| Crystal | Symmetry | System | Functional | Remark | E$_{vac}$ − E$_{VBM}$ [eV] |
|---|---|---|---|---|---|
| (201)-oriented K$_{2}$ZnH$_{2}$O surface | Cmcm, No. 63 | from the bulk band edges | ML-HSE06 | - | 4.57 |
| (201)-oriented CsMnHP$_{3}$O$_{10}$ surface | C2, No. 5 | from the bulk band edges | ML-HSE06 | - | 8.51 |
| (012)-oriented In$_{3}$ScS$_{6}$ surface | P2$_{1}$/m, No. 11 | from the bulk band edges | ML-r2SCAN+rVV10 | - | 6.57 |
| BaLa2Fe2O7 | P42/mnm | (201) surface, from the bulk band edges | ML-r2SCAN+U | - | 4.82 |
| (10$\bar{1}$0)-oriented Ca$_{3}$Cr$_{3}$NbGe$_{2}$O$_{14}$ surface | P321, No. 150 | from the bulk band edges | ML-HSE06 | - | 7.39 |
| (010)-oriented C$_{14}$H$_{22}$ surface | P2$_{1}$/c, No. 14 | from the bulk band edges | ML-HSE06 | - | 5.80 |
| (201)-oriented NaSnBi$_{3}$S$_{6}$ surface | P$\bar{4}$2$_{1}$m, No. 113 | from the bulk band edges | ML-r2SCAN+rVV10 | - | 4.87 |
| MgSiO$_{3}$ (magnesium metasilicate) | R$\bar{3}$, No. 148 | (10$\bar{1}$1) face, from the bulk band edges | ML-HSE06 | - | 9.61 |
| (211)-oriented filled skutterudite ThFe$_{4}$P$_{12}$ surface | - | from the bulk band edges | ML-HSE06 | - | 4.84 |
| (110)-oriented Zn$_{4}$Al$_{6}$O$_{13}$ surface | I$\bar{4}$3m, No. 217 | from the bulk band edges | ML-HSE06 | - | 8.48 |
| Sr2InRuO6 | Fm-3m | (331) surface, from the bulk band edges | ML-r2SCAN | - | 5.13 |
| CuSc2O4 | P212121 | (103) surface, from the bulk band edges | ML-HSE06 | - | 6.58 |
| MgMnSiO$_{4}$ (magnesium manganese orthosilicate) | Imma, No. 74 | (100) face, from the bulk band edges | ML-HSE06 | - | 5.78 |
| (010)-oriented ZnNiSb$_{2}$O$_{5}$ surface | P2$_{1}$/c, No. 14 | from the bulk band edges | ML-r2SCAN | - | 6.15 |
| (110)-oriented AcNd$_{2}$Nb$_{3}$S$_{12}$ surface | C2/c, No. 15 | from the bulk band edges | ML-HSE06 | 4f levels left out | 6.51 |
| Co5H20C24N15 | Cc | (13-3) surface, from the bulk band edges | ML-r2SCAN+rVV10 | - | 5.38 |
| (20$\bar{1}$)-oriented RbCr$_{5}$S$_{8}$ surface | C2/m, No. 12 | from the bulk band edges | ML-r2SCAN | - | 4.23 |
| (02$\bar{2}$1)-oriented Co$_{2}$FeOsO$_{6}$ surface | R3, No. 146 | from the bulk band edges | ML-HSE06 | - | 5.96 |
| (0001)-oriented FePtTaO$_{6}$ surface | P$\bar{3}$1c, No. 163 | from the bulk band edges | ML-r2SCAN+U | - | 7.89 |
| (100)-oriented KAl$_{3}$O$_{5}$ surface | Pna2$_{1}$, No. 33 | from the bulk band edges | ML-r2SCAN | - | 6.31 |
| (001)-oriented RaZnCl$_{4}$ surface | Pbcn, No. 60 | from the bulk band edges | ML-HSE06 | - | 8.41 |
| (10$\bar{1}$)-oriented YSc$_{5}$N$_{6}$ surface | C2/m, No. 12 | from the bulk band edges | ML-r2SCAN | - | 3.66 |
| Mg$_{2}$Ge (dimagnesium germanide) | Fm$\bar{3}$m, No. 225 | (331) face, from the bulk band edges | ML-HSE06 | - | 3.75 |
| Ca3NiSb2O9 | P63/mmc | (10-12) surface, from the bulk band edges | ML-HSE06 | - | 6.99 |
| (101)-oriented ordered Y$_{2}$Zr$_{0.5}$Ti$_{0.5}$ZnO$_{6}$ surface | P$\bar{1}$, No. 2 | from the bulk band edges | ML-HSE06 | - | 6.81 |
| KTaSb2O6 | P-3m1 | (20-21) surface, from the bulk band edges | ML-HSE06 | - | 6.25 |
| (201)-oriented Mn$_{2}$GeS$_{4}$ surface | Pnma, No. 62 | from the bulk band edges | ML-HSE06 | - | 6.18 |
| (101)-oriented CsGdCdS$_{3}$ surface | Cmcm, No. 63 | from the bulk band edges | ML-HSE06 | - | 5.69 |
| (100)-oriented Al$_{3}$MoO$_{6}$ surface | Ia$\bar{3}$, No. 206 | from the bulk band edges | ML-HSE06 | - | 5.94 |
| (01$\bar{1}$2)-oriented RaHg$_{6}$F$_{12}$ surface | R$\bar{3}$m, No. 166 | from the bulk band edges | ML-r2SCAN | - | 6.79 |
| AlO(OH) (aluminium oxide hydroxide) | P6$_{3}$mc, No. 186 | (10$\bar{1}$0) face, from the bulk band edges | ML-r2SCAN | - | 7.22 |
| (10$\bar{2}$)-oriented C$_{14}$H$_{11}$N$_{3}$O$_{4}$ surface | P2$_{1}$, No. 4 | from the bulk band edges | ML-r2SCAN+rVV10 | - | 5.64 |